Learned estimates of DFT results for known or invented materials (not first-principles results).

ML-r2SCAN+rVV10 with HSE06 band edges gives a TiO$_{2}$(101) (I4$_{1}$/amd)/tetragonal CuInS$_{2}$(101) stack a valence-band edge of the film above that of the substrate of -2.7 eV.
ML-r2SCAN+rVV10 with HSE06 band edges gives a cubic KMgF$_{3}$(110)/monoclinic BiSe$_{2}$(10$\bar{1}$) stack a valence-band edge of the film above that of the substrate of -5.1 eV.
ML-r2SCAN+rVV10 with HSE06 band edges gives Pnma Ca2SiO4(010) on R-3m Sr2NI(0001) a valence-band edge of the film above that of the substrate of -0.7 eV.
ML-r2SCAN+rVV10 with HSE06 band edges gives a hexagonal SrAs(10$\bar{1}$0)/tetragonal Bi$_{2}$O$_{2}$Te(101) stack a valence-band edge of the film above that of the substrate of 0.4 eV.
ML-r2SCAN+rVV10 with HSE06 band edges predicts that a tetragonal CuInSe$_{2}$(101)/orthorhombic Sb$_{2}$S$_{3}$(100) stack has a valence-band edge of the film above that of the substrate of 0.7 eV.
ML-r2SCAN+rVV10 with HSE06 band edges gives P-6c2 BaTiSi3O9(0001) on P-1 In4Sn3O12(001) a valence-band edge of the film above that of the substrate of 0.4 eV.
ML-r2SCAN+rVV10 with HSE06 band edges gives a trigonal CaMg$_{2}$Bi$_{2}$(10$\bar{1}$1)/orthorhombic Ca$_{2}$SnO$_{4}$(010) stack a valence-band edge of the film above that of the substrate of 4.0 eV.
ML-r2SCAN+rVV10 with HSE06 band edges predicts that a spinel ZnCr$_{2}$O$_{4}$(111)/zircon-type TbVO$_{4}$(100) stack (remark: 4f levels left out) has a valence-band edge of the film above that of the substrate of 1.8 eV.
ML-r2SCAN+rVV10 with HSE06 band edges gives a cubic AgCl(110)/rhombohedral LaAlO$_{3}$(10$\bar{1}$4) stack, fit 2 a valence-band edge of the film above that of the substrate of 0.5 eV.
ML-r2SCAN+rVV10 with HSE06 band edges predicts that an orthorhombic Bi$_{2}$TeO$_{6}$(010)/rhombohedral BaSiF$_{6}$(10$\bar{1}$0) stack, fit 2 has a valence-band edge of the film above that of the substrate of 2.9 eV.
ML-r2SCAN+rVV10 with HSE06 band edges gives I4/m XeIF7(001) on R-3c InBO3(10-11) a valence-band edge of the film above that of the substrate of -2.6 eV.
ML-r2SCAN+rVV10 with HSE06 band edges gives P-1 CaGe2O5(100) on Fm-3m Rb2Se(111) a valence-band edge of the film above that of the substrate of -3.2 eV.
ML-r2SCAN+rVV10 with HSE06 band edges predicts that a cubic RbMnF$_{3}$(100)/orthorhombic SrSnO$_{3}$(010) stack has a valence-band edge of the film above that of the substrate of 0.3 eV.
ML-r2SCAN+rVV10 with HSE06 band edges predicts that a trigonal Ge$_{2}$Sb$_{2}$Te$_{5}$(0001)/rhombohedral Sb$_{2}$Te$_{3}$(0001) stack has a valence-band edge of the film above that of the substrate of 0.1 eV.
ML-r2SCAN+rVV10 with HSE06 band edges predicts that a rock-salt KF(100)/tetragonal PbTiO$_{3}$(100) stack has a valence-band edge of the film above that of the substrate of -3.7 eV.
ML-r2SCAN+rVV10 with HSE06 band edges gives a tetragonal PbClF(001)/tetragonal SrAu$_{2}$O$_{4}$(110) stack a valence-band edge of the film above that of the substrate of -0.7 eV.
ML-r2SCAN+rVV10 with HSE06 band edges gives a hexagonal InN(10$\bar{1}$0)/orthorhombic Sr$_{2}$Nb$_{2}$O$_{7}$(010) stack a valence-band edge of the film above that of the substrate of 2.4 eV.
ML-r2SCAN+rVV10 with HSE06 band edges predicts that a trigonal Hf$_{2}$N$_{2}$S(01$\bar{1}$1)/monoclinic InGa$_{3}$N$_{4}$(010) [wurtzite (11-20)] stack has a valence-band edge of the film above that of the substrate of 0.8 eV.
ML-r2SCAN+rVV10 with HSE06 band edges predicts that a tetragonal AgInSe$_{2}$(101)/rock-salt MgO(100) stack has a valence-band edge of the film above that of the substrate of 1.4 eV.
ML-r2SCAN+rVV10 with HSE06 band edges gives P-3m1 CaI2(0001) on Fm-3m ZrO2(111) a valence-band edge of the film above that of the substrate of 0.9 eV.
ML-r2SCAN+rVV10 with HSE06 band edges predicts that I-42m Zr3GeO8(001) on Pnma Sb2S3(100) has a valence-band edge of the film above that of the substrate of -2.6 eV.
ML-r2SCAN+rVV10 with HSE06 band edges predicts that F-43m CdS(110) on P-3m1 PtS2(0001) has a valence-band edge of the film above that of the substrate of -0.6 eV.
ML-r2SCAN+rVV10 with HSE06 band edges gives an orthorhombic Bi$_{2}$GeO$_{5}$(100)/cubic Ca$_{3}$SnO(110) stack a valence-band edge of the film above that of the substrate of -3.6 eV.
ML-r2SCAN+rVV10 with HSE06 band edges gives Amm2 BaTiO3(010) on Fddd Sc2Se3(111) a valence-band edge of the film above that of the substrate of -2.4 eV.
ML-r2SCAN+rVV10 with HSE06 band edges gives P63/m Ca5P3O12F(10-11) on Pa-3 RuTe2(111) a valence-band edge of the film above that of the substrate of -2.3 eV.
ML-r2SCAN+rVV10 with HSE06 band edges gives I4mm BaSrTi2O6(110) [perovskite (100)] on Fm-3m SrSe(100) a valence-band edge of the film above that of the substrate of -2.2 eV.
ML-r2SCAN+rVV10 with HSE06 band edges gives a tetragonal GeO$_{2}$(101)/monoclinic Ta$_{2}$O$_{5}$(100) stack a valence-band edge of the film above that of the substrate of 0.2 eV.
ML-r2SCAN+rVV10 with HSE06 band edges predicts that Pnma YCuS2(100) on P4/nmm CaHBr(001) has a valence-band edge of the film above that of the substrate of 1.3 eV.
ML-r2SCAN+rVV10 with HSE06 band edges gives an orthorhombic Sc$_{2}$Se$_{3}$(001)/monoclinic MgWO$_{4}$(010) stack a valence-band edge of the film above that of the substrate of 3.5 eV.
ML-r2SCAN+rVV10 with HSE06 band edges predicts that a cubic K$_{2}$PdCl$_{6}$(111)/hexagonal MoSe$_{2}$(0001) stack, fit 2 has a valence-band edge of the film above that of the substrate of -1.8 eV.
ML-r2SCAN+rVV10 with HSE06 band edges predicts that a monoclinic Ta$_{2}$O$_{5}$(100)/cubic SrTiO$_{3}$(110) stack has a valence-band edge of the film above that of the substrate of -0.2 eV.
ML-r2SCAN+rVV10 with HSE06 band edges predicts that a cubic CdSe(110)/chalcopyrite CuAlTe$_{2}$(001) stack has a valence-band edge of the film above that of the substrate of -0.7 eV.